# Surrogate-model predictions for materials that may not exist

When Sb on Sn's site in Li2CdSnS4 (Pmn21) is calculated with ML-r2SCAN with HSE06 band edges (remark: further charges may be stable), the (+/0) donor level above the valence band is 2.02 eV. We ran ML-r2SCAN+rVV10 with HSE06 band edges on iodine on the tellurium site in Ba5SnTe6 (C2/m, no. 12) (remark: further charges may be stable) and found that its (+/0) donor level above the valence band is 2.28 eV. When Eu on Sm's site in Sm3Au3Bi4 (I-43d) is calculated with ML-r2SCAN+rVV10 with HSE06 band edges (remark: further charges may be stable; 4f levels left out), the (+/0) donor level above the valence band is 0.19 eV. We ran ML-DFT-HSE06 on palladium on the boron site in stillwellite-type barium borophosphate (remark: further charges may be stable) and found that its (+/0) donor level above the valence band is 1.23 eV. When cerium on the aluminum site in YAl4GaB2O12 (P2/c, no. 13) is calculated with ML-r2SCAN with HSE06 band edges (remark: further charges may be stable), the (+/0) donor level above the valence band is 4.03 eV. When tin on the indium site in ZnInAsTe (R3m, no. 160) is calculated with ML-r2SCAN+rVV10 with HSE06 band edges (remark: further charges may be stable), the (+/0) donor level above the valence band is 1.01 eV. We ran ML-DFT-HSE06 on lanthanum on the calcium site in Ca2Ge (dicalcium germanide) (Pnma, no. 62) (remark: further charges may be stable) and found that its (+/0) donor level above the valence band is 0.70 eV. We ran ML-r2SCAN with HSE06 band edges on a vacant fluorine site in ZnSnF6 (zinc hexafluorostannate) (R-3, no. 148) (remark: further charges may be stable) and found that its (+/0) donor level above the valence band is 4.70 eV.